Surrogate-model predictions

{"formula": "W2B (001) with a HfH2 (101) overlayer", "xc": "surrogate r²SCAN+rVV10", "work of separation W_sep [J/m^2]": 4.12}
{"formula": "TiC (100) with a Rh2P (100) overlayer", "xc": "surrogate r²SCAN+rVV10", "work of separation W_sep [J/m^2]": 3.64}
{"formula": "Au (111) on top of TiO2 (001) (brookite structure)", "xc": "surrogate r²SCAN+rVV10", "remark": "this method failed a lab check: a work of adhesion's change between two substrates", "work of separation W_sep [J/m^2]": 0.64}
{"formula": "R-3m Pt2Te3(0001) on P21/c Ba3As14(010)", "xc": "surrogate r²SCAN+rVV10", "remark": "this method failed a lab check: work of separation", "work of separation W_sep [J/m^2]": 0.25}
{"formula": "Pm-3m ThRh3(110) on I4/mmm VNi3(001)", "xc": "surrogate r²SCAN+rVV10", "work of separation W_sep [J/m^2]": 5.02}
{"formula": "P42/mnm SnO2(101) on C2/c SrGa4O7(100)", "xc": "surrogate r²SCAN+rVV10", "work of separation W_sep [J/m^2]": 2.04}
{"formula": "Fd-3m LaRu2(111) on Fm-3m Pd(110)", "xc": "surrogate r²SCAN+rVV10", "work of separation W_sep [J/m^2]": 3.98}
{"formula": "Fm-3m DyH2(110) on R-3c LaAlO3(10-14)", "xc": "surrogate r²SCAN+rVV10", "remark": "this method failed a lab check: work of separation", "work of separation W_sep [J/m^2]": 1.98}
{"formula": "YB12 (100) with a Zr3Ge (100) overlayer", "xc": "surrogate r²SCAN+rVV10", "work of separation W_sep [J/m^2]": 4.95}
{"formula": "Y2BiO2 (103) with a Li (110) overlayer", "xc": "surrogate r²SCAN+rVV10", "work of separation W_sep [J/m^2]": 1.23}
{"formula": "MgF2 (100) with a TbAs (100) overlayer", "xc": "surrogate r²SCAN+rVV10", "remark": "this method failed a lab check: work of separation", "work of separation W_sep [J/m^2]": 0.51}
{"formula": "YH2 (111) with a Ba3SnO (111) overlayer", "xc": "surrogate r²SCAN+rVV10", "work of separation W_sep [J/m^2]": 1.4}
{"formula": "Li (110) on top of Mg-terminated MgB2 (0001) (aluminium diboride structure)", "xc": "surrogate r²SCAN+rVV10", "remark": "this method has passed no lab check, and failed one on pairs that react", "work of separation W_sep [J/m^2]": 1.37}
{"formula": "Cmce LaOS(110) on Fm-3m Xe(100)", "xc": "surrogate r²SCAN+rVV10", "work of separation W_sep [J/m^2]": 0.17}
{"formula": "BaF2 (110) with a CuAlTe2 (103) overlayer", "xc": "surrogate r²SCAN+rVV10", "work of separation W_sep [J/m^2]": 0.41}
{"formula": "1T'-MoTe2 (001) with a Ta5Si3 (101) overlayer", "xc": "surrogate r²SCAN+rVV10", "work of separation W_sep [J/m^2]": 1.65}
{"formula": "Si (100) with a ZnAl2Se4 (001) overlayer", "xc": "surrogate r²SCAN+rVV10", "work of separation W_sep [J/m^2]": 0.89}
{"formula": "P6222 NbSi2(0001) on R-3m TlErS2(0001)", "xc": "surrogate r²SCAN+rVV10", "remark": "this method failed a lab check: work of separation", "work of separation W_sep [J/m^2]": 0.56}
{"formula": "Cu3TaTe4 (110) with a NbP (001) overlayer", "xc": "surrogate r²SCAN+rVV10", "remark": "this method failed a lab check: work of separation", "work of separation W_sep [J/m^2]": 2.03}
{"formula": "MgV2O6 (10-1) with a Ti3Al (10-10) overlayer", "xc": "surrogate r²SCAN+rVV10", "remark": "this method failed a lab check: work of separation", "work of separation W_sep [J/m^2]": 3.78}
{"formula": "LuPd (100) with a ScB2 (10-11) overlayer", "xc": "surrogate r²SCAN+rVV10", "work of separation W_sep [J/m^2]": 2.63}
{"formula": "MgO (100) with a KNdS2 (0001) overlayer", "xc": "surrogate r²SCAN+rVV10", "work of separation W_sep [J/m^2]": 0.22}
{"formula": "BaMg2Bi2 (0001) with a Na (110) overlayer", "xc": "surrogate r²SCAN+rVV10", "remark": "this method failed a lab check: work of separation", "work of separation W_sep [J/m^2]": 0.5}
{"formula": "Pm-3m YMg(100) on P4/nmm ThOS(001)", "xc": "surrogate r²SCAN+rVV10", "remark": "this method failed a lab check: work of separation", "work of separation W_sep [J/m^2]": 1.71}